1. amorphous Sb32Ge12Se56: ML-r²SCAN+rVV10 (remark: a learned potential made the glass) formation energy -0.16 eV/atom
2. amorphous B<sub>26.4</sub>Al<sub>6.6</sub>Si<sub>5.8</sub>O<sub>61.2</sub>: ML-r2SCAN (remark: a learned potential made the glass) static dielectric constant 3.91